Values estimated by a neural network for known or invented materials (not calculations).

With ML-r²SCAN with HSE06 band edges, we obtain for V_Bi in W4BiCs5O16 in C2/c, No. 15 (in the growth that favours it most) (remark: further charges may be stable) a formation energy with Fermi level in mid gap of 2.05 eV. With ML-r²SCAN+rVV10 with HSE06 band edges, we obtain for trigonal CaMg2As2 (0001) covered by cubic CoSi (100) (remark: this method failed a lab check) an electron barrier of 1.04 eV. With ML-r²SCAN, we obtain for Al8C3As4 in R-3m, No. 166 a mean linear thermal expansion at 300 K of 5.4 ppm/K. Calculations on the (1 1 -1) facet of SnNi2HfAc4O12 in P21/c, No. 14 with an ML model of the study of adsorption in HSE06 (starting from r²SCAN's structures) yield an adsorption energy of H by HSE06 of -0.49 eV. Calculations on CrBaF6 in Imm2, No. 44 with ML-r²SCAN+U yield a bulk modulus of 42.7 GPa. Calculations on NbIrRuSe6 in Cm, No. 8 with ML-r²SCAN+rVV10 yield a formation energy of -0.63 eV per atom. Calculations on CoNb3Hf3As2 in P-62m, No. 189 with ML-r²SCAN yield a bulk modulus of 174 GPa. Calculations on Zr0.59Cu0.41 glass with ML-r²SCAN (remark: a learned potential made the glass; the modulus is about 15% above a fully relaxed glass's) yield a Young's modulus of 74 GPa. With an ML model of the study of a defect (r²SCAN, against HSE06's band edges), we obtain for P_Si in Si (elemental silicon) in Cmcm, No. 63 (remark: further charges may be stable) a defect's formation energy in mid-gap, under the growth that favours it of 0.25 eV. Calculations on Li vacancy in Li3SiSe4 in P-1 with ML-HSE (remark: further charges may be stable) yield a transition level above valence band (0/-1) of 0.52 eV. Calculations on Al5O10N in I4/mmm, No. 139 with ML-r²SCAN yield a formation energy of -2.56 eV per atom. With ML-r²SCAN, we obtain for the (3 0 -1) facet of CrWY2C3 in Cm, No. 8 a work function of 3.43 eV.